{"compound": "Eu(TeO3)Cl", "space_group": "Pnma", "method": "ML-r2SCAN", "effective mass of electrons [mₑ]": 29}
{"compound": "AlSb0.75As0.25/Mg0.875Cd0.125Se interface, (001) orientation, at the in-plane lattice constant of Zn0.375Cd0.625Se", "method": "ML-HSE06+SOC", "remark": "this method failed a lab check", "VBO (first layer relative to the second layer) [eV]": 2.1}
{"compound": "Er2Pt on H-terminated diamond(110)", "method": "ML-r²SCAN with HSE06 band edges", "remark": "this method failed a lab check; 4f levels left out", "Schottky barrier Φ_n [eV]": 4.3}
{"compound": "YGa2Al", "space_group": "Pnma", "method": "ML-r2SCAN", "electron-phonon resistivity at 300 K [μΩ cm]": 35}
{"compound": "NaAg23Se6S2F8", "space_group": "P1", "method": "ML-r2SCAN", "heat of formation [eV/atom]": -0.6}
{"compound": "AgInS2 (silver indium sulfide)", "space_group": "R-3", "system": "(0001)-oriented surface", "method": "ML-r²SCAN+rVV10", "ionization potential (IP) [eV]": 5.5}
{"compound": "Sc6As2Te3Se", "space_group": "C2/m", "system": "(001) surface", "method": "ML-r2SCAN", "WF [eV]": 4.2}
{"compound": "amorphous Si0.38As0.09Te0.53", "method": "ML-r2SCAN", "remark": "a learned potential made the glass", "static relative permittivity": 12}